Estimates for ideal, clean interfaces

{"formula": "I4/mmm Pt2Si(100) on P63/mmc Zr(0001)", "xc": "surrogate r2SCAN+rVV10", "interfacial work of separation [J/m²]": 4.3}
{"formula": "TiN(001) on MoO2(010) (tugarinovite structure)", "xc": "surrogate r2SCAN+rVV10", "remark": "this method has passed no lab check, and failed one on pairs that react", "interfacial work of separation [J/m²]": 1.7}
{"formula": "P-3m1 Ta2C(0001) on R-3m RbLaO2(0001)", "xc": "surrogate r2SCAN+rVV10", "remark": "this method failed a lab check: work of separation", "interfacial work of separation [J/m²]": 0.4}
{"formula": "BaAg5 (0001)/Pt (111) interface", "xc": "surrogate r2SCAN+rVV10", "interfacial work of separation [J/m²]": 3.1}
{"formula": "CoGa (110)/TaGe2 (10-10) interface", "xc": "surrogate r2SCAN+rVV10", "interfacial work of separation [J/m²]": 2.9}
{"formula": "Zr (10-10)/KTbS2 (0001) interface", "xc": "surrogate r2SCAN+rVV10", "remark": "this method failed a lab check: work of separation", "interfacial work of separation [J/m²]": 0.4}
{"formula": "La2O2Se (0001)/YVO4 (100) interface", "xc": "surrogate r2SCAN+rVV10", "interfacial work of separation [J/m²]": 1.2}
{"formula": "HfTe5 (010)/PtSn2 (111) interface", "xc": "surrogate r2SCAN+rVV10", "interfacial work of separation [J/m²]": 0.4}
{"formula": "TaGe2 (10-10)/tetragonal MoO2 (001) interface", "xc": "surrogate r2SCAN+rVV10", "interfacial work of separation [J/m²]": 2.3}
{"formula": "Nb (111)/CuBSe2 (101) interface", "xc": "surrogate r2SCAN+rVV10", "remark": "this method failed a lab check: work of separation", "interfacial work of separation [J/m²]": 3}
{"formula": "Ni3Si (111)/Yb (111) interface", "xc": "surrogate r2SCAN+rVV10", "interfacial work of separation [J/m²]": 2.9}
{"formula": "Nb2Se (100)/Cu (100) interface", "xc": "surrogate r2SCAN+rVV10", "interfacial work of separation [J/m²]": 2.3}
{"formula": "cubic GaN (110)/CoAl2O4 (110) interface", "xc": "surrogate r2SCAN+rVV10", "interfacial work of separation [J/m²]": 2}
{"formula": "P3121 AlAsO4(01-12) on R-3c GaF3(01-12)", "xc": "surrogate r2SCAN+rVV10", "interfacial work of separation [J/m²]": 1.3}
{"formula": "Ta2C (01−12)/CuZn (110) interface", "xc": "surrogate r2SCAN+rVV10", "remark": "this method has passed no lab check, and failed one on pairs that react", "interfacial work of separation [J/m²]": 3.4}
{"formula": "W2B (001)/Bi2SiO5 (100) interface", "xc": "surrogate r2SCAN+rVV10", "remark": "this method failed a lab check: work of separation", "interfacial work of separation [J/m²]": 4}